{"compound": "La4AuSi5O18", "space_group": "P1", "method": "ML-r²SCAN", "estimated band gap [eV]": 0.89}
{"compound": "SrSi5TeRh2O13", "space_group": "P1", "system": "(01-1) surface", "method": "an ML model of the study of adsorption in HSE06+D4 (starting from r2SCAN's structures)", "adsorption energy of OH by HSE06+D4 [eV]": -0.39}
{"compound": "LiMg3AlO5", "space_group": "C2/m", "system": "(151) face", "method": "ML-RPBE", "adsorption energy of H by RPBE [eV]": 1.62}
{"compound": "Na2NiSi2O6", "space_group": "Fdd2", "method": "ML-r²SCAN", "hole mass [m_e]": 13.2}
{"compound": "LaCuPBr", "space_group": "R-3m", "method": "ML-r2SCAN+rVV10", "mean electron mass [m_e]": 0.76}
{"compound": "Rh(001) on TaB(111) (CrB structure)", "method": "ML-r2SCAN+rVV10", "remark": "this method failed a lab check", "work of separation [J/m²]": 5.53}
{"compound": "amorphous HoN/InP insulator-semiconductor interface", "method": "ML-r2SCAN with hybrid band edges", "remark": "a learned potential made the glass; this method failed a lab check; 4f levels left out", "electron barrier [eV]": 0.88}
{"compound": "Cs3Cr2I9", "space_group": "P63/mmc", "method": "ML-r2SCAN+U+rVV10", "remark": "without LO-TO splitting", "top optical phonon [cm-1]": 236}